ML-r2SCAN predicts that amorphous Ge90Sc10 oxide (remark: a learned potential made the glass) has a ΔE_f of -2.2 eV/atom.

ML-r2SCAN+D3 gives melt-quenched amorphous germanium-antimony-selenium-sulfur (10 at.% Ge, 18 at.% Sb, 59 at.% Se and 13 at.% S) (remark: a learned potential made the glass) a ΔE_f of -0.1 eV/atom.